Estimates from a network trained on simulations for possibly hypothetical materials.

[ML-r2SCAN] AgFe5Al6 in C2/m: elastic stiffness constant C13 = 55 GPa
[ML-r2SCAN+rVV10 and r2SCAN] GaSnGe2SbSe3 in P1: elastic stiffness constant C13 = 16 GPa
[ML-r2SCAN+U] Mg3Mo4O12 in R-3: elastic stiffness constant C13 = 111 GPa
[ML-r2SCAN+rVV10] KLaGeS4 in P21: elastic stiffness constant C13 = 14 GPa
[ML-r2SCAN] YIn7 in I4/mmm: elastic stiffness constant C13 = 42 GPa
[ML-r2SCAN] aluminium fluoride in P-3c1: elastic stiffness constant C13 = 31 GPa
[ML-r2SCAN+U] Ca4LaMn5O13 in Pm: elastic stiffness constant C13 = 95 GPa
[ML-r2SCAN] La2BaAu3Zn4 in P-4m2: elastic stiffness constant C13 = 55 GPa